Surrogate-model predictions

Interstitial Na next to interstitial O in β-Ga2O3 was studied in ML-HSE06, where its association energy for Na_i(+1) + O_i(+1) → Na_i–O_i(+2) equals -0.17 eV.
Within ML-predicted HSE06, the S_Ge-V_Ge pair in zinc-blende SiGe (space group F-43m) (an ordered alloy) is found to have a binding energy (positive if they attract) (S_Ge(+1) + v_Ge(-1) → S_Ge–v_Ge(0)) of 1.75 eV.
A nearest-neighbor pair of interstitial nickel and a sodium atom at an interstitial site in diamond cubic Si (space group Fd-3m) was studied in ML-HSE06, where its E_B (neutral) equals 0.06 eV.
In at a site normally held by Hf with La at a site normally held by Hf as its nearest neighbour in polar orthorhombic HfO2 was studied in ML-estimated HSE06, where its neutral-state association energy equals 0.91 eV.
Within ML-predicted HSE06, the P-on-Si substitution directly beside Be at an interstitial site in 3C-SiC is found to have a neutral complex dissociation energy of 0.25 eV.
Sr at a site normally held by La and Cl on the O sublattice side by side in hexagonal La2O3 was studied in surrogate HSE06, where its binding energy of the pair in charge state -2 equals 0.23 eV.
Within ML-predicted HSE06, a complex of a sulfur atom occupying a nitrogen site and a W_Al substitution in wurtzite AlN (space group P63mc) is found to have a binding energy in the neutral charge state of 1.89 eV.
The nearest-neighbour configuration of Sr substituting for Zr and substitutional Ag on the Zr site in monoclinic ZrO2 (space group P21/c) was studied in ML-estimated HSE06, where its equilibrium binding energy at the conduction band's bottom equals -0.79 eV.
S substituting for O as a nearest neighbour of substitutional N on the O site in θ-Al2O3 (space group C2/m) was studied in surrogate HSE06, where its binding energy, neutral complex from neutral partners equals 0.29 eV.
Within surrogate HSE06, the Hf_Si-Re_Si pair in α-quartz SiO2 is found to have a binding energy for Hf_Si(0) + Re_Si(+1) → Hf_Si–Re_Si(+1) of 0.26 eV.
The complex formed by a Li interstitial and a vanadium interstitial in diamond (carbon) was studied in ML-DFT-HSE06, where its complex binding energy (positive = bound) for (Li_i-vanadium_i)^{+1} from Li_i^{+1} + vanadium_i^{0} equals 1.85 eV.
Within ML-predicted HSE06, C replacing a Zn atom beside C substituting for Zn in cubic ZnTe is found to have a binding energy, neutral complex from neutral partners of 0.94 eV.